Estimates, from a fitted model

The ML-estimated average volume per atom shown by K5Ti6TlSe27 is 27.1 Å³.
The ML-estimated average volume per atom shown by Rb4PbSn3Br12 [Pnma] is 37.0 Å³.
The ML-estimated average volume per atom shown by Se₃Br₂O₁₄ is 14.70 Å³.
The ML-estimated average volume per atom shown by Li₂Dy₂SiS₆ is 21.9 Å³.
The ML-estimated average volume per atom shown by RuNiAs₆ is 18.31 Å³.
The ML-estimated average volume per atom shown by Ba2MgAs2 is 32.1 Å³.